According to ML-DFT (r2SCAN), V3AsO9 (space group Cc, #9) has a directionally averaged lattice thermal conductivity κl at 300 K for a monoisotopic composition (Peierls–Boltzmann equation, r2SCAN) of 1.18 W m⁻¹ K⁻¹. At the ML-r2SCAN and r2SCAN+rVV10 level, Al2K9B4P9 (space group Pm, #6) shows a static relative permittivity of 7.9. At the ML-r2SCAN+rVV10 with HSE06 band edges level, 1L-BiOI supported on Pt (100) (remark: this method failed a lab check) shows an n-type Schottky barrier of -0.25 eV. At the ML-r2SCAN+rVV10 level, the In2LaCa(001) surface (space group I4/mmm, #139) shows a γ_surf of 1.04 J m⁻². At the ML-r2SCAN+rVV10 level, PtPd3NaK3Fr8O8 (space group P-1, #2) shows an effective mass of electrons of 4.3 mₑ. According to ML-DFT (r2SCAN), the Al–Ba antisite pair in AlFeBa2PO3 (space group P4/nmm, #129) (charge: 0) has an E_f (close antisite pair) of 5.48 eV. At the ML-DFT (r2SCAN) level, amorphous Ge14Sb4Se50S32 (remark: a learned potential made the glass) shows a static k value of 7.6. At the ML-PBE0 level, TiAg2Ca2S5 (space group C2, #5) shows a clamped-ion dielectric permittivity ε(∞) of 6.91. At the ML-r2SCAN+rVV10 level, 2L-ZrNbSe4 (remark: this method failed a lab check) shows a work of separation of 0.339 J m⁻². According to ML-HSE06 with spin–orbit coupling, In0.875Al0.125As0.0625P0.9375/In0.875Al0.125P on GaAs(001) (remark: this method failed a lab check) has a conduction band lineup (In0.875Al0.125P measured from In0.875Al0.125As0.0625P0.9375) of 0.03 eV. At the ML-DFT (r2SCAN) level, Zn2Ag3Sc (space group P6/mmm, #191) shows a shear modulus G of 37.5 GPa. According to ML-r2SCAN+rVV10 with HSE06 band edges, CaAl4O7 (100) covered by CrB (021) (remark: this method failed a lab check) has an n-type Schottky barrier of 1.77 eV. At the ML-DFT (r2SCAN) level, Ti4NiN3 (space group P6_3/mmc, #194) shows an estimated VBM–CBM gap of 0.00 eV. According to ML-r2SCAN+rVV10, SrCoZnP (space group P4/nmm) has an E_f of -0.61 eV per atom. According to ML-DFT (r2SCAN), Pd with Tl in solid solution (550 K) has a ΔG_seg (bulk → GB) of -0.28 eV. According to ML-r2SCAN+rVV10, amorphous Al47Ta29Zr24 oxide (remark: a learned potential made the glass) has an energy of formation of -3.26 eV per atom.